Estimated by a model fitted to DFT

Compound & Space group & Case & Method & Remark & Result \\
\hline
monoclinic HfO2 & - & nearest-neighbour configuration of one Ag atom in place of a host Hf atom and an interstitial Li atom & ML-HSE06 & shallow levels aren't counted & position of the -1/-2 level above the VBM 1.69 eV \\
θ-Al2O3 & C2/m & Fe_Al-Ga_Al complex & surrogate HSE06 & - & stabilization energy of the pair in Fe_Al(-1) + Ga_Al(0) → Fe_Al–Ga_Al(-1) -0.01 eV \\
4H-SiC & - & defect pair of As incorporated on the C sublattice and an interstitial vanadium atom & estimated HSE06 & shallow levels aren't counted & E$_{CBM}$ - E(2+/1+) 1.27 eV \\